Within ML-r2SCAN+rVV10, monoclinic TaTe<sub>2</sub> (20-1) with a cubic Xe (100) overlayer (remark: this method failed a lab check) is found to have a work of separation of 0.17 J/m^2.
Within ML-DFT-r2SCAN, paired Sn-on-Cu and Cu-on-Sn antisites in triclinic Cu3 O7 Ru1 Sn1 in P1 (charge: 0) is found to have an energy cost of swapping two nearby atoms of 0.86 eV.
orthorhombic Ca1 Ge2 S4 in Pnma was studied in ML-r2SCANh (remark: without LO-TO splitting), where its highest phonon wavenumber at q = 0 (without LO–TO splitting) equals 424 1/cm.
Within ML-r2SCAN+U, trigonal Ba3 Mn1 O9 Pu2 in P-3m1 is found to have a modulus of rigidity of 62 GPa.
largely disordered Ba3Ir on amorphous ZrO2 with 4.5 O/nm² between them was studied in ML-DFT-r2SCAN (remark: a learned potential made the glass), where its W<sub>sep</sub> (unrelaxed) equals 3.00 J/m^2.
Within ML-DFT-r2SCAN, a neutral vacancy on the O sublattice (V<sub>O</sub>) in triclinic Al1 La2 Lu1 O10 Si2 in P-1 (O-rich regime) is found to have a defect formation enthalpy ΔH<sub>f</sub> of 5.92 eV.
crystalline WZrC2 on amorphous HfSiO4 with 7 O/nm² between them was studied in ML-DFT-r2SCAN (remark: a learned potential made the glass), where its W<sub>sep</sub> (unrelaxed) equals 1.39 J/m^2.
Within ML-DFT-HSE06, monoclinic Fe2 Ge1 S9 Tl1 Y3 in P2<sub>1</sub>/c is found to have a high-frequency dielectric constant of 6.54.
Within ML-r2SCAN+rVV10, monoclinic Br3 Y1 in C2/m (temperature: 300 K) is found to have an isotopically pure lattice thermal conductivity of 0.87 W/m·K.
The (110) surface of TmPd3Si2 in Imma was studied in ML-DFT-r2SCAN, where its electron work function equals 4.31 eV.
Within ML-r2SCAN with HSE06's shift, melt-quenched amorphous LaZrO<sub>x</sub>N<sub>y</sub> (La:Zr = 94:6, O:N = 9:91) (remark: a learned potential made the glass; this method failed a lab check) is found to have an estimated Tauc gap of 2.52 eV.
Within ML-DFT-r2SCAN, monoclinic Hf2 Ni1 Pd1 in C2/m is found to have a modulus of rigidity of 42.9 GPa.
an YAu/Ga<sub>2</sub>AsP (001) stack was studied in ML-DFT-r2SCAN, where its interfacial energy equals -0.53 J/m^2.
Within ML-r2SCAN+rVV10, quasi-harmonic to first order, Ca5Bi3 in P63/mcm is found to have a mean linear thermal expansion coefficient at 300 K from r2SCAN of 17.2 ppm/°C.
an amorphous SiO<sub>2</sub>/HfO<sub>2</sub> stack with an oxide layer whose cations are 75% neodymium and 25% molybdenum was studied in ML-DFT-r2SCAN (remark: a learned potential made the glass; this method failed a lab check; the HfO2 is largely crystalline), where its shift in threshold voltage equals -0.445 V.
amorphous In80Ta13Zn7 oxide was studied in ML-r2SCAN+rVV10 (remark: a learned potential made the glass), where its ΔE<sub>form</sub> equals -1.99 eV per atom.
Within ML-DFT-r2SCAN, a neutral N vacancy in BeAlGeN3 in Cc (N-rich) is found to have a defect formation enthalpy ΔH<sub>f</sub> of 4.18 eV.
Within ML-RPBE, the orthorhombic Ni5 Sn5 Sr2 Ti4(010) surface in Immm is found to have a RPBE-calculated hydrogen adsorption energy ΔE_H* of -0.78 eV.
Within ML-r2SCAN+rVV10, monoclinic Cl4 F2 Ir1 K2 in C2/m is found to have an effective hole mass of 3.7 mₑ.
Within ML-r2SCAN+rVV10, cubic RbCl (100) with a bcc Mo (110) overlayer, lattice match 2 (remark: this method failed a lab check) is found to have a work of separation of 0.45 J/m^2.
Within ML-DFT-HSE06, a N-on-O substitution (N<sub>O</sub>) in tetragonal Ca1 Mo1 O4 in I4<sub>1</sub>/a (remark: further charges may be stable) is found to have a (−1/0) defect level above the top of the valence band of 2.25 eV.
tetragonal Sc7 Si3 in P4/mmm was studied in ML-DFT-r2SCAN, where its formation energy equals -0.58 eV per atom.
the cubic Ag1 Mn1 Zn2(100) surface in Fm-3m was studied in ML-DFT-r2SCAN, where its specific surface energy equals 1.33 J/m^2.
cubic Sc9 Se7 Te3 W1 in P-43m was studied in ML-r2SCAN+rVV10, where its Drude plasma energy ħΩ_p equals 1.97 eV.
CuNF in P-4 was studied in ML-r2SCAN+rVV10 and HSE06, where its high-frequency dielectric constant equals 3.14.
the AlAsSb (Sb fraction 0.6875)/In<sub>0.75</sub>Al<sub>0.0625</sub>Ga<sub>0.1875</sub>As<sub>0.875</sub>Sb<sub>0.125</sub> heterojunction, pseudomorphic on InP(001) was studied in ML-HSE06 with spin–orbit coupling (remark: this method failed a lab check), where its valence-band edge of AlAs<sub>0.3125</sub>Sb<sub>0.6875</sub> above that of In<sub>0.75</sub>Al<sub>0.0625</sub>Ga<sub>0.1875</sub>As<sub>0.875</sub>Sb<sub>0.125</sub> equals -0.02 eV.
a crystalline Hf₃AgN₄ gate on a-Al₂O₃, with 4.5 O/nm² at the interface was studied in ML-DFT-r2SCAN (remark: a learned potential made the glass; this method failed a lab check), where its Φ<sub>m</sub>,eff equals 4.54 eV.
Within an ML model of the study of a defect (r2SCAN, against HSE06's band edges), interstitial Fe (Fe<sub>i</sub>) in orthorhombic Ba2 N8 Si5 in Pmn2<sub>1</sub> (remark: further charges may be stable) is found to have a defect formation energy E<sub>f</sub> (E<sub>F</sub> at midgap, most favorable chemical potentials) of 4.01 eV.
orthorhombic Ba2 O10 Si2 Sn1 Zr1 in Pna2<sub>1</sub> was studied in ML-DFT-HSE06, where its static ε<sub>r</sub> equals 12.5.
Within ML-r2SCAN+rVV10, X<sub>1</sub>-La<sub>2</sub>SiO<sub>5</sub> (10-1) with a cubic TiN (100) overlayer (remark: this method failed a lab check) is found to have a work of separation of 0.98 J/m^2.
tetragonal Ga1 I4 Na1 in P-42c was studied in ML-DFT-r2SCAN, where its compression modulus equals 8.2 GPa.
Mg on Y's site in YZnPO in R-3m was studied in ML-r2SCAN with HSE06 band edges (remark: further charges may be stable), where its (−1/0) defect level above the top of the valence band equals 0.01 eV.